According to ML-HSE06, on the structure from r2SCAN+U, K2MgMnH6 [R3] has an optical permittivity ε_opt of 3.22.